Machine-learning estimates, not calculations

Within ML-predicted r2SCAN+rVV10, cubic BaF2(110) covered by cubic Ca3PN(100) is found to have an ideal work of separation of 0.86 J/m^2. Within ML-predicted r2SCAN+rVV10, Fm-3m Cu(111) on Pm-3m Pd3Sn(100) is found to have an ideal work of separation of 3.49 J/m^2. tetragonal TaP(001) covered by cubic CuAu3(110) was studied in ML-predicted r2SCAN+rVV10, where its ideal work of separation equals 3.8 J/m^2. cubic ZnSe(100) covered by orthorhombic SrNbO3(010) was studied in ML-predicted r2SCAN+rVV10 (remark: this method failed a lab check: work of separation), where its ideal work of separation equals 1.41 J/m^2. tetragonal CdZnTe2(100) [zincblende (110)] covered by tetragonal Ta2Se(001) was studied in ML-predicted r2SCAN+rVV10 (remark: this method failed a lab check: work of separation), where its ideal work of separation equals 0.29 J/m^2. tetragonal ZrSiO4(100) covered by rhombohedral Ti8C5(01-15) was studied in ML-predicted r2SCAN+rVV10 (remark: this method failed a lab check: work of separation), where its ideal work of separation equals 1.58 J/m^2. P6222 NbSi2(0001) on P63/mcm Sc5Ge3(0001) was studied in ML-predicted r2SCAN+rVV10, where its ideal work of separation equals 3.02 J/m^2. Within ML-predicted r2SCAN+rVV10, tetragonal KAgO(110) covered by hexagonal Os(10-10) (remark: this method failed a lab check: work of separation) is found to have an ideal work of separation of 0.9 J/m^2. trigonal MgCl2(0001) covered by tetragonal Rb2CaH4(001) was studied in ML-predicted r2SCAN+rVV10, where its ideal work of separation equals 0.14 J/m^2. tetragonal ZrSiSe(001) covered by tetragonal YSi2(001) was studied in ML-predicted r2SCAN+rVV10, where its ideal work of separation equals 0.4 J/m^2. Within ML-predicted r2SCAN+rVV10, monoclinic ZrMo2O8(20-1) covered by hexagonal ZnS(0001)A is found to have an ideal work of separation of 1.27 J/m^2. Within ML-predicted r2SCAN+rVV10, orthorhombic Na2PtO2(001) covered by tetragonal TaMoN(001) (remark: this method failed a lab check: work of separation) is found to have an ideal work of separation of 1.11 J/m^2. cubic InP(111)B covered by TiSi2(001) [Fddd] was studied in ML-predicted r2SCAN+rVV10 (remark: this method failed a lab check: work of separation), where its ideal work of separation equals 1.98 J/m^2. Within ML-predicted r2SCAN+rVV10, cubic Na(111) covered by cubic LiZn(110) is found to have an ideal work of separation of 0.92 J/m^2. Within ML-predicted r2SCAN+rVV10, TaN(10-10) [P-62m] covered by cubic Ag(110) is found to have an ideal work of separation of 2.52 J/m^2. hexagonal Ho(0001) covered by tetragonal TiGa3(101) was studied in ML-predicted r2SCAN+rVV10, where its ideal work of separation equals 3.15 J/m^2.